ML-r2SCAN+rVV10 predicts that Zr(0001)/1L-SnS$_{2}$ has a W$_{ad}$ (unrelaxed) of 8.72 J m-2.

ML-r2SCAN+rVV10 gives monolayer ZrNCl on Ru(0001) a W$_{ad}$ (unrelaxed) of 0.48 J m-2.